Surrogate-model predictions

{"compound": "monoclinic HfO2", "space_group": "P21/c", "system": "N on O's site next to a vacancy of Hf", "method": "surrogate DFT-HSE06", "E_bind (N_O (q = -1) + v_Hf (q = -1) -> (N_O–v_Hf) (q = -2), energy released on pairing) [eV]": 2.39}
{"compound": "3C-carborundum", "system": "Co_i migration, q = 0", "method": "ML-predicted DFT-HSE06", "migration barrier [eV]": 1.74}